# Neural-network predictions for materials that may not exist

We ran ML-r2SCAN on Sc₄AsTe₂Se (space group P2/m, no. 10) and found that its single-crystal elastic constant C33 is 129 GPa.